Compound & Symmetry & System & Method & Remark & Result \\
\hline
AuBaBiSr & F-43m & - & ML-r²SCAN+rVV10 & - & estimated VBM–CBM gap 0.73 eV \\
LaxBi1−xInO3 (x = 0.5)/KxNa1−xNbO3 (x = 0.5) heterojunction grown on SrHfO3(001) & - & - & an ML model of a dielectric-dependent hybrid + spin-orbit coupling & this method failed a lab check & Ec(K0.5Na0.5NbO3) - Ec(La0.5Bi0.5InO3) -1.61 eV \\
BaFeO8P2 & C2/m & oxygen vacancy (V_O) diffusion, path: the easiest & ML-r²SCAN+U on a learned potential's paths & - & migration barrier 0.80 eV \\
NaNbO3/Ba0.5Ca0.5Hf0.75Ge0.25O3 heterojunction grown on BaTiO3(001) & - & - & an ML model of a dielectric-dependent hybrid + spin-orbit coupling & this method failed a lab check & Ev(NaNbO3) - Ev(Ba0.5Ca0.5Hf0.75Ge0.25O3) 0.48 eV \\
SrTeSe2 & Pm & Cl on Se's site, in the growth that favours it most & ML-r²SCAN+rVV10 with HSE06 band edges & further charges may be stable & formation energy with the Fermi level at midgap 0.74 eV \\
melt-quenched amorphous silver-tellurium-selenium (13 at.% Ag, 18 at.% Te and 69 at.% Se) & - & - & ML-r²SCAN+rVV10 & a learned potential made the glass & E-modulus 20.7 GPa \\
β-Al0.75Ga1.25O3/β-Al1.5Ga0.5O3 on β-Al1.25In0.5Ga0.25O3(−201) & - & - & an ML model of a dielectric-dependent hybrid + spin-orbit coupling & this method failed a lab check & Ec(β-Al1.5Ga0.5O3) - Ec(β-Al0.75Ga1.25O3) 0.62 eV \\
AuGa4Pt3Y2 & P-4m2 & - & ML-DFT (r2SCAN) & - & G 25.8 GPa \\
cubic TiN (100) contact to rhombohedral CaGa2As2 (11-20) & - & - & ML-r²SCAN+rVV10 with HSE06 band edges & this method failed a lab check & electron barrier height 0.85 eV \\
amorphous Y46V29As13Ti12 oxide & - & - & ML-DFT (r2SCAN) & a learned potential made the glass & estimated Eg including tail states 3.04 eV \\
melt-quenched amorphous cobalt-boron-phosphorus (48 at.% Co, 22 at.% B and 30 at.% P) & - & - & ML-DFT (r2SCAN) & a learned potential made the glass & energy of formation ΔEf -0.17 eV/atom \\
OPt5Si4 & P4/mmm & - & ML-DFT (r2SCAN) & - & G 59 GPa \\